# Surrogate-model predictions

We ran ML-DFT-r2SCAN on Y$_3$ONTe$_2$ (space group C2/m) (at a temperature of 300 K) and found that its frequency ω at which the normalized cumulative κ$_L$ reaches 50% is 49.1 cm⁻¹.

When Li2AgBi (space group F-43m) is calculated with ML-DFT-r2SCAN, the bulk modulus divided by modulus of rigidity is 2.35.

We ran ML-DFT-r2SCAN on BaCu$_2$P$_2$O$_8$ (space group I-42d) (at a temperature of 300 K) and found that its frequency ω at which the normalized cumulative κ$_L$ reaches 50% is 46.9 cm⁻¹.

We ran ML-DFT-r2SCAN on NbO(AsO4) (space group Pnma) and found that its elastic modulus c$_{44}$ is 48.7 GPa.

We ran ML-DFT-r2SCAN on calcium hexaboride (space group Pm-3m) and found that its ε″ (interband, 3 eV) is 5.06.

When Li6IrO6 (space group R-3) is calculated with ML-DFT-r2SCAN, the conduction-band effective mass along c is 6.1 mₑ.

When CaSnNbN$_3$ (space group Cc) is calculated with ML-DFT-r2SCAN, the bulk modulus (K) is 57 GPa.

We ran ML-DFT-r2SCAN on Li$_{15}$In (space group P-6m2) and found that its ρλ product along the least favorable axis is 17.0 ×10⁻¹⁶ Ω m².